Estimates for ideal, clean interfaces

Pt2Ge3(100)/KBiS2(11-20) junction by surrogate r2SCAN+rVV10 (remark: this method failed a lab check: work of separation) → work of separation 1.16 J/m²
Pm-3m HoHg(110) on Cmcm ZrSi2(001) by surrogate r2SCAN+rVV10 → work of separation 2.4 J/m²
SrZn2As2(0001)/V2MoO8(010) junction by surrogate r2SCAN+rVV10 → work of separation 1.08 J/m²
InPO4(011)/TaON(100) junction by surrogate r2SCAN+rVV10 → work of separation 1.44 J/m²
Pm-3m HoTl(111) on P-3m1 Ta2C(0001) by surrogate r2SCAN+rVV10 → work of separation 3.16 J/m²
Pb2ZrTiO6(110) [perovskite (100)]/RbN3(112) junction by surrogate r2SCAN+rVV10 → work of separation 0.81 J/m²
Fe(100)/NbFeSb(110) junction by surrogate r2SCAN+rVV10 (remark: this method failed a lab check: work of separation) → work of separation 3.51 J/m²
V3B2(110)/NbAu2(10-10) junction by surrogate r2SCAN+rVV10 → work of separation 5.05 J/m²
P42/nmc Nb4O5(100) on R-3m NaHF2(01-12) by surrogate r2SCAN+rVV10 (remark: this method failed a lab check: work of separation) → work of separation 1.14 J/m²
Ti2GaC(0001)/MgPSe3(0001) junction by surrogate r2SCAN+rVV10 (remark: this method failed a lab check: work of separation) → work of separation 3.33 J/m²
Ti(10-11)/4H SiC(0001)B junction by surrogate r2SCAN+rVV10 (remark: this method failed a lab check: work of separation) → work of separation 6.01 J/m²
SrZnF4(001)/BaMg2As2(0001) junction by surrogate r2SCAN+rVV10 → work of separation 0.83 J/m²
ScAlN2(110) [wurtzite (10-10)]/Ba3P14(010) junction by surrogate r2SCAN+rVV10 → work of separation 0.85 J/m²
VFeSb(110)/Ba2CaWO6(112) junction by surrogate r2SCAN+rVV10 → work of separation 1.94 J/m²
CuBS2(101)/RbCl(100) junction by surrogate r2SCAN+rVV10 → work of separation 0.46 J/m²
Ag2F(01-11)/Ba2PdF6(100) junction by surrogate r2SCAN+rVV10 (remark: this method failed a lab check: work of separation) → work of separation 0.86 J/m²
TaB(001)/IrO2(100) junction by surrogate r2SCAN+rVV10 → work of separation 4.91 J/m²
Ca(111)/tetragonal PbTiO3(100) junction by surrogate r2SCAN+rVV10 (remark: this method failed a lab check: work of separation) → work of separation 2.42 J/m²
YNi2(100)/body-centered cubic W(110) junction by surrogate r2SCAN+rVV10 → work of separation 4.16 J/m²
R-3m CdCl2(0001) on P21/m PbTi3O7(101) by surrogate r2SCAN+rVV10 → work of separation 0.22 J/m²
Ti8Se3(20-1)/hexagonal NbN(10-10) junction by surrogate r2SCAN+rVV10 → work of separation 4.12 J/m²
Rh(110)/HoTl(110) junction by surrogate r2SCAN+rVV10 → work of separation 4.47 J/m²
Ru(0001)/PtAl(111) junction by surrogate r2SCAN+rVV10 → work of separation 3.84 J/m²
YB4(110)/Ir2Si(001) junction by surrogate r2SCAN+rVV10 → work of separation 4.11 J/m²